## Al in Fm-3m, dilute Pt solute
ML-r²SCAN results
ΔH_sol (elemental solute reference): -2.11 eV

## Ni2Zn in C2/m
ML-r²SCAN results
predicted band gap: 0.00 eV

## MgGa2Cl8 in Pc
ML-r2SCAN+U+rVV10 results
K_0: 13.7 GPa

## Na(110) on KBr(110) (rock salt structure)
ML-r2SCAN+rVV10 results
remark: this method failed a lab check
ideal work of separation: 0.23 J/m2